Estimated by a model fitted to DFT

formula & functional & remark & work of separation W$_{sep}$ [J/m2] \\
\hline
P6$_{3}$/mmc Ru (10$\bar{1}$1) on an I$\bar{4}$3d Cu$_{15}$Si$_{4}$ (110) substrate & ML-estimated r2SCAN+rVV10 & - & 4.62 \\
Fm$\bar{3}$m Fe$_{3}$Si (111) on a F$\bar{4}$3m GaAs (111)B substrate & ML-estimated r2SCAN+rVV10 & this method failed a lab check: work of separation & 2.6 \\
Cu(001) on MgB-ended MgB2(10−14) (aluminium diboride structure) & ML-estimated r2SCAN+rVV10 & this method has passed no lab check, and failed one on pairs that react & 2.78 \\
Fd$\bar{3}$m HfMo$_{2}$ (100) on a Pm$\bar{3}$n Mo$_{3}$Ge (100) substrate & ML-estimated r2SCAN+rVV10 & - & 5.15 \\
P6$_{3}$mc GaN (11$\bar{2}$0) on a Pbcn MgNb$_{2}$O$_{6}$ (100) substrate & ML-estimated r2SCAN+rVV10 & - & 1.5 \\
Li (110) in contact with SrHfO$_{3}$ (001) (orthorhombic perovskite structure) & ML-estimated r2SCAN+rVV10 & this method failed a lab check: a work of adhesion's change between two substrates & 1.2 \\
Fm-3m NaCl(100) on Ibam SiSe2(110) & ML-estimated r2SCAN+rVV10 & - & 0.16 \\
Pbcn FeAl3Si2(100) on I4/mmm Pa(101) & ML-estimated r2SCAN+rVV10 & - & 3.3 \\
Fd-3m LaMg2(100) on Pm-3m HoHg(111) & ML-estimated r2SCAN+rVV10 & - & 2.14 \\
Pa-3 ZnSe2(100) on Pa-3 MgSe2(100) & ML-estimated r2SCAN+rVV10 & - & 0.75 \\
Immm Nb$_{3}$B$_{4}$ (001) on a Fm$\bar{3}$m SrS (100) substrate & ML-estimated r2SCAN+rVV10 & this method failed a lab check: work of separation & 0.98 \\
P6/mmm MgB2(10-11) on Fm-3m Rh(100) & ML-estimated r2SCAN+rVV10 & - & 4.27 \\
P4/nmm ZrSiS (001) on an I$\bar{4}$2m Ag$_{2}$BaGeS$_{4}$ (001) substrate & ML-estimated r2SCAN+rVV10 & this method failed a lab check: work of separation & 0.38 \\
C2/c Nb$_{2}$O$_{5}$ (100) on a P6$_{3}$/mmc SrIn$_{2}$P$_{2}$ (0001) substrate & ML-estimated r2SCAN+rVV10 & - & 1.04 \\
I4/mcm Mo$_{5}$Si$_{3}$ (100) on a P$\bar{4}$2$_{1}$m BaS$_{3}$ (001) substrate & ML-estimated r2SCAN+rVV10 & this method failed a lab check: work of separation & 2.58 \\
Cmcm NiB (010) on a P6$_{3}$/mmc YSF (10$\bar{1}$0) substrate & ML-estimated r2SCAN+rVV10 & this method failed a lab check: work of separation & 0.57 \\
P6$_{3}$/mmc VP (10$\bar{1}$0) on an I$\bar{4}$2d CdSnAs$_{2}$ (100) substrate & ML-estimated r2SCAN+rVV10 & this method failed a lab check: work of separation & 1.15 \\
P6/mmm TaB$_{2}$ (10$\bar{1}$2) on a P6$_{3}$/mmc Ti$_{2}$GaN (10$\bar{1}$1) substrate & ML-estimated r2SCAN+rVV10 & - & 3.09 \\
Pm$\bar{3}$m CoAl (110) on a Pm$\bar{3}$m BaSnO$_{3}$ (110) substrate & ML-estimated r2SCAN+rVV10 & this method failed a lab check: work of separation & 2.15 \\
Fm$\bar{3}$m NbN (100) on a C2/c GdNbO$_{4}$ (110) substrate & ML-estimated r2SCAN+rVV10 & this method failed a lab check: work of separation & 1.42 \\
P$\bar{4}$m2 Ga$_{2}$AsP (100) [zincblende (110)] on a F$\bar{4}$3m ZnS (110) substrate & ML-estimated r2SCAN+rVV10 & - & 1.68 \\
Pm-3m TaIr3(110) on Fd-3m LaPt2(110) & ML-estimated r2SCAN+rVV10 & - & 4.63 \\
Pm$\bar{3}$n Mo$_{3}$Ge (100) on a Pm$\bar{3}$m HoHg (100) substrate & ML-estimated r2SCAN+rVV10 & - & 3.36 \\
Pm$\bar{3}$m ThRh$_{3}$ (100) on a Fm$\bar{3}$m LaP (100) substrate & ML-estimated r2SCAN+rVV10 & this method failed a lab check: work of separation & 3.96 \\